# Neural-network predictions

[ML-r²SCAN] ordered Sr0.5Ca0.5Ni2 (F-43m, no. 216): C12 = 70 GPa
[ML-r²SCAN] V2RuGe6 (C222, no. 21): C12 = 67 GPa